Machine-learning estimates, not calculations

hexagonal Hf (10$\bar{1}$1)/3C-Ag (100) interface
functional: surrogate r2SCAN+rVV10
W$_{sep}$: 2.91 J/m^2

Cmce Bi2TeO6(010) on Fm-3m Mg2Si(111)
functional: surrogate r2SCAN+rVV10
W$_{sep}$: 1.84 J/m^2

monoclinic Al$_{2}$O$_{3}$ (100)/NaCl-type KH (110) interface
functional: surrogate r2SCAN+rVV10
W$_{sep}$: 0.86 J/m^2

cubic CsPbF$_{3}$ (100)/tetragonal AlInP$_{2}$ (100) [zincblende (110)] interface
functional: surrogate r2SCAN+rVV10
W$_{sep}$: 0.77 J/m^2

trigonal Sb$_{2}$Te (0001)/orthorhombic LaInO$_{3}$ (110) interface
functional: surrogate r2SCAN+rVV10
remark: this method failed a lab check: work of separation
W$_{sep}$: 0.39 J/m^2

CoAl (110)/VC (001)
functional: surrogate r2SCAN+rVV10
remark: this method has passed no lab check, and failed one on pairs that react
W$_{sep}$: 2.79 J/m^2

tetragonal Ta$_{2}$Ni (110)/bcc Cr (110) interface
functional: surrogate r2SCAN+rVV10
W$_{sep}$: 4.3 J/m^2

P4/mcc NbTe4(100) on I4/m Ti4O5(001)
functional: surrogate r2SCAN+rVV10
W$_{sep}$: 1.13 J/m^2

NaCl-type InTe (100)/cubic LuNiSb (100) interface
functional: surrogate r2SCAN+rVV10
remark: this method failed a lab check: work of separation
W$_{sep}$: 1.71 J/m^2

hexagonal MnBi (10$\bar{1}$0)/β-Ta$_{2}$N (11$\bar{2}$$\bar{1}$) interface
functional: surrogate r2SCAN+rVV10
W$_{sep}$: 2.05 J/m^2

Cmmm BiTi8O7(010) on R-3c RhF3(10-14)
functional: surrogate r2SCAN+rVV10
remark: this method failed a lab check: work of separation
W$_{sep}$: 3.25 J/m^2

Sr (001)/layered boron nitride-type BN (0001)
functional: surrogate r2SCAN+rVV10
remark: this method failed its lab check
W$_{sep}$: 0.26 J/m^2

tetragonal Pt$_{2}$Si (112)/cubic TmMg (100) interface
functional: surrogate r2SCAN+rVV10
W$_{sep}$: 3.95 J/m^2

Fm-3m YB12(110) on I4/mcm Fe2B(001)
functional: surrogate r2SCAN+rVV10
W$_{sep}$: 4.85 J/m^2

hexagonal Pt$_{2}$Ge (10$\bar{1}$0)/cubic CaO (100) interface
functional: surrogate r2SCAN+rVV10
remark: this method failed a lab check: work of separation
W$_{sep}$: 1.13 J/m^2

Fd-3m Bi2Ru2O7(110) on I4/mmm SrO2(001)
functional: surrogate r2SCAN+rVV10
remark: this method failed a lab check: work of separation
W$_{sep}$: 1.55 J/m^2